## tantalum carbide (100)–ML bismuth oxyiodide interface
ML-r²SCAN+rVV10 with HSE06 band edges results
remark: this method failed a lab check
electron barrier: -0.61 eV

## AgSnNO5 (Cmmm)
ML-r²SCAN+U+rVV10 results
estimated band gap: 1.23 eV

## rhombohedral Zn3W2O9 (R-3c), (11-26) facet
ML-r2SCAN results
surface energy: 0.54 J/m²

## RbTlCl4 (I41/a)
ML-r²SCAN+rVV10 results
hole mass: 8.3 m_e

## oxygen in ruthenium at 450 K
ML-r2SCAN results
free energy of segregation to grain boundaries: -1.49 eV

## triclinic CsZnH3 (P-1)
ML-r²SCAN+rVV10 results
estimated band gap: 3.97 eV

## hexagonal NaLi2C12 (P6/mmm)
ML-r2SCAN results
plasma frequency: 4.95 eV

## triclinic Ba20OS19 (P-1), (01-3) facet
ML-RPBE results
adsorption energy of H by RPBE: 0.35 eV

## Ge1−xSnx (x = 0.0625)/silicon interface, pseudomorphic on InP(001)
ML-HSE06 + spin-orbit coupling results
remark: this method failed a lab check
hole barrier from the first layer into the second: 0.55 eV

## orthorhombic Sr29La2O32 (Cmmm)
ML-r2SCAN results
static dielectric constant: 19.4

## Os3La on amorphous SiO2
ML-r2SCAN results
remark: a learned potential made the glass; this method failed a lab check
effective work function: 3.23 eV

## trigonal SrMn2O6 (P-31m)
ML-r²SCAN+U results
estimated band gap: 0.00 eV

## orthorhombic MnBe (Pnma)
ML-PBEsol results
resistivity at 300 K: 43.9 μΩ cm

## melt-quenched amorphous Ga20As43S37
ML-r²SCAN+D3 results
remark: a learned potential made the glass
formation energy: -0.26 eV/atom

## melt-quenched amorphous (WO3)0.39(SiO2)0.33(TiO2)0.28
ML-r²SCAN with HSE06's shift results
remark: a learned potential made the glass; this method failed a lab check
estimated Tauc gap: 4.22 eV

## ZrO2-terminated barium zirconate (001)–strontium(001) interface
ML-r²SCAN+rVV10 results
remark: this method failed a lab check
work of separation: 1.19 J/m²